These calculated values have been blurred a little, so none is exact

| Crystal | Symmetry | Case | Functional | Remark | Result |
|---|---|---|---|---|---|
| β-Ga2O3 | - | C_O-Zn_Ga pair | approximate HSE06 | - | 0/-1 ionization level above the VBM 2.91 eV |
| Hf0.5Zr0.5O2 in hafnia's polar orthorhombic form, with Hf and Zr in alternate (001) planes | - | Ta substituting for Hf | approximate HSE06 | - | thermodynamic +1/0 level above the valence band 4.61 eV |
| zinc-blende GaP | - | N occupying one P site with the V_Ga defect as its nearest neighbour | approximate HSE06 | N_P–v_Ga can rearrange into a lower defect | transition level above valence band (0/-1) 0.23 eV |
| polar orthorhombic HfO2 | - | C_O-Ta_Hf complex | approximate HSE06 | some electrons of C_O–Ta_Hf(-5) may be the host's own; C_O–Ta_Hf(-5) may not be converged; some electrons of C_O–Ta_Hf(-7) may be the host's own; C_O–Ta_Hf(-7) may not be converged | energy of the -5/-7 transition above the valence band top 5.96 eV |
| α-Al2O3 | - | nearest-neighbor pair of gallium in place of one aluminum atom and a C_O substitution | approximate HSE06 | - | -1/-2 level, VBM-referenced 5.54 eV |
| wurtzite AlN | P63mc | carbon at a nitrogen site beside carbon in place of one nitrogen atom | approximate HSE06 | - | ε(-1/-2) referenced to the valence band edge 2.9 eV |
| bulk 2H-WS2 | - | N on S's site next to a vacancy of W | approximate HSE06 | N_S–v_W(-3) may not be converged | transition level above valence band (-2/-3) 1.41 eV |
| 4H-SiC | P63mc | complex of F at a C site and a vacancy on the Si site | approximate HSE06 | - | +2/+1 level, VBM-referenced 0.54 eV |